Surrogate-model predictions (not calculations)

At the ML-DFT-r2SCAN level, ScZnCa2S4 (space group P2/m, no. 10) shows a wavelength of the dip in reflectivity of 646 nm.